ML-HSE predicts that the (110) NiMnTeO₆ surface in P4₂nm (from the bulk band edges) has a valence band maximum below the vacuum level of 8.28 eV.

ML-HSE06 on a learned potential's paths predicts that Al hopping between interstitial positions in In₃AlP₄ in I4̄2m (ion charge: 3, path: the easiest) has a barrier height for migration of 1.59 eV.

ML-r²SCAN gives the (011̄2) Hf₂Rh₃Zn surface in P3̄m1 a work function φ of 4.25 eV.

ML-r2SCAN+rVV10 predicts that non-crystalline SiO₂-La₂O₃-Y₂O₃ (molar ratio 79.5:13.3:7.2) (remark: a learned potential made the glass) has a dens. of 3.72 g cm⁻³.

ML-r2SCAN+rVV10 predicts that the (11-21) surface of Sr2MgCl6 in P-3 has a γ_surf of 0.39 J/m2.

ML-r²SCAN predicts that Lu₂SnO₄ in C2/c (remark: without LO-TO splitting) has a top zone-centre optical mode of 629 cm⁻¹.

ML-r2SCAN with HSE06 band edges gives substitutional vanadium on the Pt site in BaSm₂PtO₅ in P4/mbm (remark: further charges may be stable; 4f levels left out) a (0/+) defect level above the top of the valence band of 2.25 eV.

ML-r²SCAN gives TlCuZrSe₃ in Cmcm a K0 of 39.0 GPa.

ML-r2SCAN+rVV10 predicts that non-crystalline La₀.₅₃Si₀.₂₅Hf₀.₂₂O₁.₀₄N₀.₄₇ (remark: a learned potential made the glass) has a dens. of 6.33 g cm⁻³.

ML-r²SCAN gives the (010) Y₃GaO₆ surface in Cmc2₁ a valence band maximum below the vacuum level of 6.32 eV.

ML-r2SCAN+rVV10 gives non-crystalline Al₂O₃-SiO₂-B₂O₃ (molar ratio 35.5:55.1:9.4) (remark: a learned potential made the glass) a Young's modulus E of 86 GPa.

an ML model of a learned potential gives amorphous Sb95La5 oxide a dens. of 4.49 g cm⁻³.

ML-r2SCAN+rVV10 predicts that the (131) surface of LiMgSe in Fddd has a valence band maximum below the vacuum level of 3.80 eV.

ML-r²SCAN predicts that the (011̄3) CaGaAlSi surface in P3̄m1 has a γ_surf of 0.85 J/m2.

ML-r²SCAN gives the (0001) surface of Ag2ScAlO4 in P-3m1 (from the bulk band edges) a valence band maximum below the vacuum level of 3.95 eV.

ML-r²SCAN gives K₆Te₂O₉ in C2/c an average electron effective mass of 0.58 m0.